β-AlGaO3/β-Ga2O3 heterojunction on a (001) β-Al2O3 substrate
functional: an ML model of a dielectric-dependent hybrid+SOC
remark: this method failed a lab check
VBO (β-AlGaO3 − β-Ga2O3): -0.13 eV

AgSbO3/AgNbO3 heterojunction on a (001) BaTiO3 substrate
functional: an ML model of a dielectric-dependent hybrid+SOC
remark: this method failed a lab check
VBO (AgSbO3 − AgNbO3): -0.16 eV

SrSnO3/LaScO3 heterojunction on a (001) Ba0.5Pb0.5TiO3 substrate
functional: an ML model of a dielectric-dependent hybrid+SOC
remark: this method failed a lab check
VBO (SrSnO3 − LaScO3): -0.80 eV

PbSnO3/Ba0.5Sr0.5TiO3 heterojunction on a (001) GdScO3 substrate
functional: an ML model of a dielectric-dependent hybrid+SOC
remark: this method failed a lab check
VBO (PbSnO3 − Ba0.5Sr0.5TiO3): 0.24 eV

β-Al1.5Ga0.5O3/β-Al0.75In0.25GaO3 on β-Al0.75In0.5Ga0.75O3(001)
functional: an ML model of a dielectric-dependent hybrid+SOC
remark: this method failed a lab check
VBO (β-Al1.5Ga0.5O3 − β-Al0.75In0.25GaO3): -0.22 eV

La0.5Bi0.5ScO3/SrTiO3 heterojunction on a (001) La0.5Y0.5Al0.25Lu0.75O3 substrate
functional: an ML model of a dielectric-dependent hybrid+SOC
remark: this method failed a lab check
VBO (La0.5Bi0.5ScO3 − SrTiO3): 0.41 eV

La0.5Bi0.5Al0.75Sc0.25O3/PbHf0.25Ti0.75O3 heterojunction on a (001) Sr0.5Pb0.5TiO3 substrate
functional: an ML model of a dielectric-dependent hybrid+SOC
remark: this method failed a lab check
VBO (La0.5Bi0.5Al0.75Sc0.25O3 − PbHf0.25Ti0.75O3): -0.73 eV

NaTaO3/BaTiO3 heterojunction on a (001) Sr0.5Pb0.5Zr0.5Sn0.5O3 substrate
functional: an ML model of a dielectric-dependent hybrid+SOC
remark: this method failed a lab check
VBO (NaTaO3 − BaTiO3): -0.27 eV